Surrogate-model predictions for possibly hypothetical materials (not calculations).

Sr4Ca5La (space group P4/mmm) by ML-DFT-r2SCAN → plasma energy ħω_p 2.0 eV
Eu₃S₂F₄ (space group I4/mmm) by ML-DFT-r2SCAN → plasma energy ħω_p 0.9 eV
Tl₂Rh₃O₈ (space group P4mm) by ML-DFT-r2SCAN → plasma energy ħω_p 1.1 eV
BaMg₁₀ZrZn₆ (space group R3m) by ML-DFT-r2SCAN → plasma energy ħω_p 2.9 eV
Y₂AuAg₃ (space group P4mm) by ML-DFT-r2SCAN → plasma energy ħω_p 4.1 eV
La2Y2GaSN2 (space group P3m1) by ML-DFT-r2SCAN → plasma energy ħω_p 2.8 eV
Dy₃Be₃Zn₁₀Ag₃ (space group I4/mmm) by ML-DFT-r2SCAN → plasma energy ħω_p 4.0 eV
Ti₂NiP₅ (space group Pnma) by ML-DFT-r2SCAN → Drude plasma frequency calculated with r2SCAN 2.4 eV
CaAuIn₂Si (space group Imm2) by ML-DFT-r2SCAN → plasma energy ħω_p 4.5 eV
NdMo₆Se₄S₄ (space group Fm3̄m) by ML-DFT-r2SCAN → plasma energy ħω_p 1.2 eV
Tb₃Ir₃Pd₈ (space group Immm) by ML-DFT-r2SCAN → plasma energy ħω_p 3.1 eV
TaNb₁₂Rh₃ (space group Pmmm) by ML-DFT-r2SCAN → plasma energy ħω_p 3.1 eV
Ba₂₄Al₂Ag₆Ir (space group R3̄m) by ML-r2SCAN+rVV10 → plasma energy ħω_p 1.3 eV
HoCoC (space group P42/mmc) by ML-DFT-r2SCAN → plasma energy ħω_p 1.1 eV
Ba₄SrCa₁₃ZnAg₃ (space group C2/m) by ML-DFT-r2SCAN → plasma energy ħω_p 1.8 eV
Sr₂Au₆Sn (space group Fm3̄m) by ML-DFT-r2SCAN → plasma energy ħω_p 5.2 eV
Ta₂Ti₄Bi₁₅ (space group Pm) by ML-DFT-r2SCAN → plasma energy ħω_p 2.0 eV
La₂TiGaN (space group P4/mmm) by ML-DFT-r2SCAN → plasma energy ħω_p 2.6 eV
Sr₂Ba₁₃ (space group P1̄) by ML-DFT-r2SCAN → plasma energy ħω_p 1.3 eV
La₂Ag₄Cu₃Ga (space group P4̄m2) by ML-DFT-r2SCAN → plasma energy ħω_p 4.1 eV
SrYZn₂Ga₂ (space group P3̄m1) by ML-DFT-r2SCAN → plasma energy ħω_p 3.7 eV
ScTe5 (space group Cmcm) by ML-r2SCAN+rVV10 → plasma energy ħω_p 3.5 eV
Co₂MgGa (space group P4/mmm) by ML-DFT-r2SCAN → plasma energy ħω_p 3.4 eV
Sc₆CP₃ (space group P2₁/c) by ML-DFT-r2SCAN → plasma energy ħω_p 1.7 eV
Hf₄SnVC₂ (space group P1) by ML-DFT-r2SCAN → plasma energy ħω_p 2.6 eV
Mg₂Ca₄Sn (space group P1) by ML-DFT-r2SCAN → plasma energy ħω_p 2.0 eV
TaVIn₄ (space group F4̄3m) by ML-DFT-r2SCAN → plasma energy ħω_p 2.6 eV
La₃Au₈Ti₃ (space group Immm) by ML-DFT-r2SCAN → plasma energy ħω_p 2.4 eV
Hf₃RuMg₈ (space group P3m1) by ML-DFT-r2SCAN → plasma energy ħω_p 2.5 eV
Sc₆AuGa₅ (space group Cmmm) by ML-DFT-r2SCAN → plasma energy ħω_p 2.9 eV
Mg₈Zn₂Ga (space group C2/m) by ML-DFT-r2SCAN → plasma energy ħω_p 6.0 eV
Sr₅AlCl₅ (space group C2/m) by ML-r2SCAN+rVV10 → plasma energy ħω_p 0.7 eV